Estimates from a network trained on simulations for real and hypothetical materials (not simulated directly):

When the (011) surface of YFe6Ga6 in Immm is calculated with ML-r²SCAN, the E_ads(Cl) from r2SCAN is -2.00 eV.